Rough figures, taken from calculations and perturbed at random.

Based on approximate DFT-r2SCAN, the (−1/−3) CTL above the VBM for yttrium on the zirconium site paired with magnesium on the hafnium site in monoclinic ordered Hf0.5Zr0.5O2 (No. 7, atomically ordered alloy) is estimated at 0.68 eV.
Approximate DFT-HSE06 | nitrogen on the oxygen site paired with aluminum on the titanium site in anatase (TiO2) | (+1/−2) CTL above the VBM | 2.29 eV
In approximate DFT-r2SCAN, the (+2/0) CTL above the VBM associated with a vacancy of Hf next to a vacancy of O in HfSiO4 (I41/amd) (remark: the host may rearrange around v_Hf–v_O(+2)) is about 0.35 eV.
Within approximate DFT-HSE06, the (0/−1) CTL above the VBM for a missing oxygen atom paired with boron on the silicon site in α-quartz SiO2 comes to 5.5 eV.
In approximate DFT-r2SCAN, the (−1/−2) CTL above the VBM associated with an oxygen divacancy in theta-Al2O3 (remark: at or just beyond a band edge in HSE06) is about 5.97 eV.
Question: For Hf on Si's site next to Mg on Si's site in alpha-quartz SiO2 (P3221), what is the (−1/−2) CTL above the VBM in approximate PBE0? Answer: about 4.16 eV.
Using approximate DFT-HSE06, we find that the (+2/0) CTL above the VBM for fluorine on the oxygen site paired with chlorine on the oxygen site in corundum (Al2O3) is about 6.56 eV.
Entry for C on Al's site next to Ge on Al's site in α-Al2O3 (R-3c): approximate PBE0 (+2/+1) CTL above the VBM = about 4.39 eV.
Q: What is the approximate PBE0 (−1/−2) CTL above the VBM for a zinc-on-gallium antisite defect paired with nitrogen on the oxygen site in monoclinic Ga1 In1 O4 Zn1 (No. 10, atomically ordered alloy)? A: about 3.1 eV.
Within the approximate PBE0 approximation, the (−1/−2) CTL above the VBM for magnesium on the gallium site paired with carbon on the oxygen site in β-Ga2O3 takes the value 4.6 eV.
Here the (−1/−2) CTL above the VBM for a nitrogen substitutional paired with an aluminum substitutional in diamond (C) is given by approximate DFT-HSE06 as about 5.23 eV.
The table lists the approximate DFT-r2SCAN (−2/−3) CTL above the VBM for a missing molybdenum atom paired with nitrogen on the sulfur site in 2H-MoS2 (No. 194) (remark: the host may rearrange around N_S–v_Mo(-2); the host may rearrange around N_S–v_Mo(-3); N_S–v_Mo(-3) may not be converged; N_S–v_Mo can rearrange into a lower defect) as 1.22 eV.
